# Machine-learning estimates for known or invented materials (not simulated directly)

We ran ML-r²SCAN+rVV10 on amorphous Si64N20Ti16 oxide (remark: a learned potential made the glass) and found that its mass per unit volume is 2.63 g/cm³.

We ran ML-r²SCAN+rVV10 on non-crystalline As$_{23}$S$_{24}$Se$_{45}$Si$_{8}$ (remark: a learned potential made the glass) and found that its mass per unit volume is 3.60 g/cm³.

We ran ML-r²SCAN+rVV10 on non-crystalline Hf$_{0.88}$Al$_{0.12}$O$_{x}$N$_{y}$ (N/(N+O) = 0.13) (remark: a learned potential made the glass) and found that its mass per unit volume is 9.14 g/cm³.

When amorphous Al72Zr28 oxynitride with 49% N is calculated with ML-r²SCAN+rVV10 (remark: a learned potential made the glass), the mass per unit volume is 3.95 g/cm³.

When amorphous Ni49Fe35Al9Zr7 is calculated with ML-r²SCAN (remark: a learned potential made the glass), the mass per unit volume is 7.76 g/cm³.

We ran ML-r²SCAN+rVV10 on non-crystalline Ge$_{46}$Sb$_{24}$Te$_{30}$ (remark: a learned potential made the glass) and found that its mass per unit volume is 5.64 g/cm³.

When amorphous B42Si25Ti23Ge10 oxide is calculated with ML-r²SCAN+rVV10 (remark: a learned potential made the glass), the mass per unit volume is 2.55 g/cm³.

When non-crystalline Zr$_{0.61}$La$_{0.39}$O$_{x}$N$_{y}$ (N/(N+O) = 0.3) is calculated with ML-r²SCAN+rVV10 (remark: a learned potential made the glass), the mass per unit volume is 5.79 g/cm³.